Estimates for ideal, clean interfaces

[ML-r2SCAN+rVV10] TaN(10-10) (P-6m2) on top of cubic TiW(110) [bcc (110)]: work of separation = 4.07 J/m²
[ML-r2SCAN+rVV10] tetragonal zirconia-type HfO2(001)/La(111) interface (remark: this method failed a lab check: a work of adhesion's change between two substrates): work of separation = 1.83 J/m²
[ML-r2SCAN+rVV10] Fm-3m Ir(110) on Ibam SiSe2(100) (remark: this method failed a lab check: work of separation): work of separation = 1.87 J/m²
[ML-r2SCAN+rVV10] P4/mbm Hf3Ge2(110) on Fm-3m KCl(110) (remark: this method failed a lab check: work of separation): work of separation = 0.61 J/m²
[ML-r2SCAN+rVV10] orthorhombic ScGe(111) on top of tetragonal TiH2(101): work of separation = 1.78 J/m²
[ML-r2SCAN+rVV10] Pm-3m PrCd(111) on Fm-3m Cu(111): work of separation = 2.34 J/m²
[ML-r2SCAN+rVV10] hexagonal Ho(0001) on top of monoclinic InNbO4(010) (remark: this method failed a lab check: work of separation): work of separation = 3 J/m²
[ML-r2SCAN+rVV10] Y-terminated YB2(11−21)/Ca(111) interface (remark: this method has passed no lab check, and failed one on pairs that react): work of separation = 1.29 J/m²
[ML-r2SCAN+rVV10] cubic Pb(100) on top of cubic TbAs(100): work of separation = 0.8 J/m²
[ML-r2SCAN+rVV10] corundum-type Al2O3(0001)/Pb(001) interface (remark: this method failed a lab check: a work of adhesion's change between two substrates): work of separation = 0.55 J/m²
[ML-r2SCAN+rVV10] P6/mmm YCu5(10-10) on R-3m KNdS2(0001) (remark: this method failed a lab check: work of separation): work of separation = 0.55 J/m²
[ML-r2SCAN+rVV10] Pm-3m TmTl(100) on P4/nmm CaHCl(001) (remark: this method failed a lab check: work of separation): work of separation = 0.75 J/m²
[ML-r2SCAN+rVV10] P4/mmm CoPt(001) on Fm-3m CoSi2(111): work of separation = 3.97 J/m²
[ML-r2SCAN+rVV10] cubic Ni(100) on top of cubic NbRh3(110): work of separation = 4.23 J/m²
[ML-r2SCAN+rVV10] cubic CoAl(110) on top of tetragonal Th2N2Te(101) (remark: this method failed a lab check: work of separation): work of separation = 1.26 J/m²
[ML-r2SCAN+rVV10] cubic HfMo2(100) on top of cubic Rh(100): work of separation = 5.82 J/m²
[ML-r2SCAN+rVV10] TiSi2(111) (Fddd) on top of cubic AuZn(110): work of separation = 1.91 J/m²
[ML-r2SCAN+rVV10] orthorhombic ZrPtGe(001) on top of tetragonal TiAl(001): work of separation = 4.37 J/m²
[ML-r2SCAN+rVV10] Fm-3m Pt(111) on P4/mbm Nb3Si2(100): work of separation = 4.95 J/m²
[ML-r2SCAN+rVV10] tetragonal Zr2Si(101) on top of cubic Sr3BiN(100) (remark: this method failed a lab check: work of separation): work of separation = 1.61 J/m²
[ML-r2SCAN+rVV10] tetragonal Mo5Si3(110) on top of hexagonal NbAu2(10-10): work of separation = 4.42 J/m²
[ML-r2SCAN+rVV10] rhombohedral SmSI(0001) on top of trigonal SrZn2P2(10-11): work of separation = 0.31 J/m²
[ML-r2SCAN+rVV10] cubic Au(111) on top of cubic VRh3(111): work of separation = 3.32 J/m²
[ML-r2SCAN+rVV10] Pm-3m CoGa(110) on Fd-3m LiGa(110): work of separation = 2.14 J/m²